Task: estimate the ML-DFT (r2SCAN) result for Ba2Ca2Cr4O21P2 in P-3m1.
Answer: average sound velocity 3.15 km s⁻¹

Task: estimate the ML-DFT (r2SCAN) result for O18Sn3Sr6V4 in P21/m.
Answer: average sound velocity 4.32 km s⁻¹

Q: What does ML-DFT (r2SCAN) give for CsNaHfTe3 in Pm?
A: The average sound velocity is 1.66 km s⁻¹.

Q: What does ML-DFT (r2SCAN) give for LaS3Sc4 in P63/mmc?
A: The average sound velocity is 3.79 km s⁻¹.

Task: estimate the ML-DFT (r2SCAN) result for VCu3P5O18 in Cc.
Answer: average sound velocity 3.97 km s⁻¹

Task: estimate the ML-DFT (r2SCAN) result for AlIn2Ir2RhZr3 in Amm2.
Answer: average sound velocity 2.61 km s⁻¹

Q: What does ML-DFT (r2SCAN) give for AuCa4Ni in C2/c?
A: The average sound velocity is 1.98 km s⁻¹.

Q: What does ML-DFT (r2SCAN) give for HfP6Sc3Zr2 in C2/m?
A: The average sound velocity is 4.40 km s⁻¹.